Estimates, from a fitted model

ML-estimated enthalpy of formation [eV/atom]
Pd$_{13}$Sc$_{57}$: -0.41
Al$_2$Cs$_3$H$_9$: -0.34
MnK$_2$Br$_4$: -1.72
YSb$_{0.6}$Tl$_{2.4}$ (Pm-3m, no. 221): -0.41
RbSe (R-3m, no. 166): -1.09
RbCl$_2$: -1.50
ScRb$_2$KI$_6$: -1.60
Pt$_2$Sr$_2$: -0.76